# Machine-learning estimates for materials that may not exist (not calculations)

Ba3GaN3 in P63/m, Sc on Ba's site / ML-r2SCAN with HSE06 band edges (remark: further charges may be stable) / donor level (0/1+) above Ev: 1.15 eV